# A fitted model's guesses for possibly hypothetical materials (not first-principles results)

Q: What does ML-r²SCAN shifted to the HSE06 gap give for BaZrWO6 [P-31c, #163]?
A: The onset of direct absorption at 10 per μm is 5.3 eV.

Q: What does ML-HSE06+D3 give for AgAlP2As6 [Pbca, #61]?
A: The magnetic moment is 0.00 μB/atom.

Q: What does ML-r²SCAN with HSE06's shift give for Al25.1Hf9.8Ti2.6O62.5 glass (remark: a learned potential made the glass; this method failed a lab check)?
A: The refractive index at 633 nm is 1.86.

Q: What does ML-r²SCAN give for Be2AsN3 [Cmc2_1, #36]?
A: The total infrared intensity is 6373 km/mol.

Q: What does ML-r²SCAN+rVV10, against HSE06's band edges give for interstitial H in Al2BiP [I-42d, #122]?
A: The defect's deepest level, from the nearer band edge is 0.5 eV.

Task: estimate the ML-r²SCAN result for LiP4N7 [C2/c, #15].
Answer: vibrational free energy (50 K) 115 meV/atom

Task: estimate the ML-r²SCAN result for Bi6SnO8(PO4)2 [C2, #5].
Answer: largest harvesting figure 2.5 GPa

Q: What does ML-r²SCAN give for Ca3PIrF7 [P312, #149]?
A: The mean field temperature is 21 K.

Q: What does ML-GW (G0W0 from r²SCAN) give for Ga2S3 [Cmc2_1, #36]?
A: The predicted least direct gap with spin-orbit coupling is 3.7 eV.

Q: What does ML-r²SCAN shifted to the HSE06 gap with spin–orbit coupling give for Cs2Rb9Fe2Bi5 [R-3m, #166]?
A: The refractive index at 589 nm is 3.0.

Task: estimate the ML-r²SCAN result for SiGeBiSbTe2 [P-3m1].
Answer: universal anisotropy index 2.4

Task: estimate the ML-r²SCAN result for TaO(PO4) [C2/c, #15].
Answer: vibrational free energy (100 K) 89 meV/atom